Machine-learning estimates for possibly hypothetical materials (not calculations)

1. Ag2PbGeS4 (No. 40): ML-r2SCAN total (electronic + ionic) dielectric constant 27.1
2. CdInAsS (R3m): ML-r2SCAN and r2SCAN+rVV10 total (electronic + ionic) dielectric constant 12.0
3. Ba2Zn2O2SeS (No. 156): ML-r2SCAN total (electronic + ionic) dielectric constant 11.6
4. Mn3In2F8 (No. 12): ML-r2SCAN+U and HSE06 total (electronic + ionic) dielectric constant 8.4
5. K2PuCl6 (No. 2): ML-r2SCAN+rVV10 and HSE06 total (electronic + ionic) dielectric constant 6.24
6. Fe6In7GaO21 (No. 11): ML-r2SCAN total (electronic + ionic) dielectric constant 17.5
7. CeZrN2Te (No. 11): ML-r2SCAN total (electronic + ionic) dielectric constant 32.6
8. InMoO4Cl (No. 14): ML-r2SCAN total (electronic + ionic) dielectric constant 7.7
9. Ba2VOF6 (No. 9): ML-r2SCAN+U and HSE06 total (electronic + ionic) dielectric constant 11.1
10. FrRaSiPN4 (No. 7): ML-r2SCAN total (electronic + ionic) dielectric constant 13.3
11. Te20O41 (P1): ML-r2SCAN and HSE06 total (electronic + ionic) dielectric constant 31.2
12. TlMg2SbO6 (Pmm2): ML-r2SCAN and r2SCAN+rVV10 total (electronic + ionic) dielectric constant 12.9
13. ZnGa2Si34As25 (No. 13): ML-r2SCANh total (electronic + ionic) dielectric constant 9.8
14. SrMg5As4 (No. 164): ML-r2SCAN total (electronic + ionic) dielectric constant 19.4
15. TiV2O6 (No. 31): ML-r2SCAN+U and HSE06 total (electronic + ionic) dielectric constant 81
16. Rh2UMo2O10 (P-1): ML-r2SCAN total (electronic + ionic) dielectric constant 23.8